ScTi4Sb2 (P42/mnm) by ML-r²SCAN -> formation enthalpy with spin-orbit coupling -0.52 eV atom⁻¹
Ba3Sb2As4O12 (P4_2/mbc) by ML-r²SCAN -> formation enthalpy with spin-orbit coupling -1.98 eV atom⁻¹
BaPt2Cu3 (P3m1) by ML-r²SCAN -> formation enthalpy with spin-orbit coupling -0.30 eV atom⁻¹
SrPbHgO2Cl2 (Cm) by ML-r²SCAN -> formation enthalpy with spin-orbit coupling -1.74 eV atom⁻¹
Cu3MgSn (P2_13) by ML-r²SCAN -> formation enthalpy with spin-orbit coupling -0.04 eV atom⁻¹
PtSnS2 (R-3m) by ML-r²SCAN -> formation enthalpy with spin-orbit coupling -0.37 eV atom⁻¹
Pd9RhIn2 (P4/mmm) by ML-r²SCAN -> formation enthalpy with spin-orbit coupling -0.27 eV atom⁻¹
SnBi2InO6 (R3) by ML-r²SCAN -> formation enthalpy with spin-orbit coupling -1.36 eV atom⁻¹